These calculated values have been blurred a little, so none is exact

Task: estimate the approximate hybrid DFT (HSE06) result for a silicon substitutional on aluminum neighboring a vacancy on the aluminum sublattice (Si_Al–V_Al) in theta-Al2O3 (remark: the host may rearrange around Si_Al–v_Al(0); the host may rearrange around Si_Al–v_Al(-1)).
Answer: transition level below conduction band (0/-1) 4.49 eV

Q: What does approximate hybrid DFT (HSE06) give for an aluminum–nitrogen divacancy (V_Al–V_N) in 2H-AlN?
A: The transition level above valence band (+1/0) is 1.65 eV.

Task: estimate the approximate hybrid DFT (HSE06) result for a carbon substitutional on oxygen neighboring a copper interstitial (C_O–Cu_i) in alpha-quartz SiO2 (space group P3_221) (remark: the host may rearrange around C_O–Cu_i(-3); C_O–Cu_i(-3) may not be converged).
Answer: transition level above valence band (-1/-3) 7.59 eV

Task: estimate the approximate DFT (r2SCAN) result for H_i migration in ordered zinc-blende In0.5Ga0.5As (singly positive).
Answer: migration barrier (along [0 1 0]) 0.56 eV

Task: estimate the approximate hybrid DFT (HSE06) result for sulfur at a substitutional site neighboring tellurium at a substitutional site (S_Si–Te_Si) in diamond cubic Si (space group Fd-3m).
Answer: binding energy (positive if they attract) (S_Si(0) + Te_Si(0) → S_Si–Te_Si(0)) 2.08 eV

Q: What does approximate hybrid DFT (HSE06) give for an oxygen substitutional on carbon neighboring a vacancy on the carbon sublattice (O_C–V_C) in beta-SiC?
A: The binding energy (positive if they attract) (O_C(0) + v_C(0) → O_C–v_C(0)) is 1.65 eV.

Task: estimate the approximate hybrid DFT (HSE06) result for a tantalum substitutional on zirconium neighboring an oxygen interstitial (Ta_Zr–O_i) in baddeleyite (ZrO2) (remark: Ta_Zr–O_i(-2) is lower with its parts further apart).
Answer: binding energy (positive if they attract) (Fermi level at the conduction band's bottom) -0.03 eV

Q: What does approximate hybrid DFT (HSE06) give for Mg on Ga's site next to S on O's site in β-Ga2O3 (space group C2/m)?
A: The binding energy (positive if they attract) (Fermi level at the conduction band's bottom) is -0.18 eV.

Task: estimate the approximate hybrid DFT (HSE06) result for a fluorine substitutional on oxygen neighboring a zirconium substitutional on lanthanum (F_O–Zr_La) in hexagonal La2O3 (remark: a level of Zr_La(0) may be missing).
Answer: binding energy (positive if they attract) (F_O(+1) + Zr_La(0) → F_O–Zr_La(+1)) -0.1 eV

Task: estimate the approximate hybrid DFT (HSE06) result for a silicon substitutional on hafnium neighboring a fluorine interstitial (Si_Hf–F_i) in monoclinic HfO2 (remark: some electrons of Si_Hf–F_i(-3) may be the host's own; Si_Hf–F_i can rearrange into a lower defect).
Answer: transition level above valence band (-1/-3) 5.45 eV

Q: What does approximate hybrid DFT (HSE06) give for vanadium migration by the interstitial mechanism in LiTaO3 (space group R3c) (rhombohedral, charge +5) (remark: The lowest form's or the saddle's largest moves, in the smaller cell and then in HSE06, add up to over 0.8 Å, so HSE06's value is less sure)?
A: The migration barrier (in all three dimensions) is 3.27 eV.

Task: estimate the approximate hybrid DFT (HSE06) result for a beryllium substitutional on gallium neighboring a lithium substitutional on gallium (Be_Ga–Li_Ga) in alpha-GaN.
Answer: transition level above valence band (-2/-3) 2.24 eV

Q: What does approximate hybrid DFT (HSE06) give for a carbon substitutional on silicon neighboring a phosphorus substitutional on silicon (C_Si–P_Si) in beta-Si3N4 (space group P6_3/m)?
A: The transition level above valence band (-1/-3) is 5.27 eV.

Q: What does approximate hybrid DFT (HSE06) give for an indium-vacancy complex (In_Ge–V_Ge) in diamond-cubic Ge?
A: The binding energy (positive if they attract) (In_Ge(-1) + v_Ge(0) + h⁺ → In_Ge–v_Ge(0)) is 1.49 eV.

Q: What does approximate hybrid DFT (HSE06) give for a tantalum substitutional on hafnium neighboring an yttrium substitutional on hafnium (Ta_Hf–Y_Hf) in ordered Hf0.5Zr0.5O2 (space group Pc) (ordered alloy structure)?
A: The transition level above valence band (0/-1) is 4.95 eV.

Q: What does approximate hybrid DFT (HSE06) give for a germanium-vacancy complex (Ge_C–V_C) in cubic diamond (C)?
A: The transition level below conduction band (-1/-2) is 2.53 eV.

Q: What does approximate DFT (r2SCAN) give for Zn migration by the interstitial mechanism in TiO2 (space group I41/amd) (anatase, charge +2)?
A: The migration barrier (in all three dimensions) is 0.34 eV.

Task: estimate the approximate DFT (r2SCAN) result for Zr migration by the interstitial mechanism in Y2O3 (space group Ia-3) (bixbyite, charge +2) (remark: If the spin changes on the way, to 2 unpaired electrons, the barrier in r2SCAN could be as low as 2.01 eV; If the spin changes on the way, to 2 unpaired electrons, the barrier in HSE06 could be as low as 1.94 eV).
Answer: migration barrier (in all three dimensions) 1.93 eV

Task: estimate the approximate hybrid DFT (HSE06) result for a vacancy on the lanthanum sublattice neighboring a hydrogen interstitial (V_La–H_i) in rhombohedral AlLaO3 (space group R-3c) (remark: v_La–H_i(-4) is lower with its parts further apart; at or just beyond a band edge in HSE06).
Answer: transition level above valence band (-2/-4) 5.18 eV

Task: estimate the approximate hybrid DFT (HSE06) result for an aluminum substitutional on scandium neighboring a vacancy on the scandium sublattice (Al_Sc–V_Sc) in cubic Sc2O3 (space group Ia-3) (remark: the host may rearrange around Al_Sc–v_Sc(+2); the host may rearrange around v_Sc(+2); a lower state of v_Sc(+2) may be missing).
Answer: binding energy (positive if they attract) (Al_Sc(0) + v_Sc(+2) → Al_Sc–v_Sc(+2)) 0.59 eV

Q: What does approximate hybrid DFT (HSE06) give for F on O's site next to a vacancy of O in HfSiO4 (space group I41/amd)?
A: The transition level above valence band (-2/-3) is 6.57 eV.

Q: What does approximate hybrid DFT (HSE06) give for O on P's site next to interstitial H in zinc-blende GaP (space group F-43m)?
A: The transition level above valence band (+2/0) is 1.05 eV.

Task: estimate the approximate hybrid DFT (HSE06) result for a gallium-on-arsenic antisite neighboring a tin substitutional on gallium (Ga_As–Sn_Ga) in cubic GaAs (remark: Ga_As–Sn_Ga(-1) can rearrange into a lower defect).
Answer: binding energy (positive if they attract) (Ga_As(-2) + Sn_Ga(+1) → Ga_As–Sn_Ga(-1)) 0.67 eV

Q: What does approximate DFT (r2SCAN) give for C_i migration in α-quartz GeO2 (net charge +4) (remark: r2SCAN's barrier changed by +0.40 eV from the smaller supercell to the larger, so it may not be converged in the cell's size; In r2SCAN a form with the displaced host atom further from the guest, or the host further rearranged, lies up to 0.3 eV below the lowest compact form)?
A: The migration barrier (in all three dimensions) is 1.2 eV.